Estimates, from a fitted model

For each compound: ML-estimated volume per atom [Å³]; ML-estimated enthalpy of formation ΔH_f [eV/atom]; ML-estimated Debye θ [kelvin]
K2S2ClO7 = 16.8, -1.77, 270
Sr3Na2Ge4O12 = 14.7, -2.47, 400
KHfAsO5 = 15.3, -2.61, 380
Lu2O4Pd [P4/ncc] = 12.6, -2.91, 360
Na0.06Li0.94H3C3N3ClO3 [R3m] = 11.7, -0.81, 330
C4SeN4 = 16.0, 0.59, 180
Hg11Cs3 = 32, -0.23, 85
Y3Si2O8F = 12.2, -3.74, 550
VH8N2O5F3 = 9.3, -1.17, 320
Fe3Pd20P6 = 14.2, -0.43, 240
As0.5Sb1.5Te2Se [R-3m] = 29, -0.14, 180
Ir5Mg2B2Sb = 13.5, -0.46, 310
Rb2Ca2Sn3F18 = 15.9, -3.16, 280
GaSmCs2Si4O12 = 15.8, -3.04, 400
Ga2K3P3 = 27, -0.56, 250
KZr2AgN2O2 = 14.9, -1.95, 380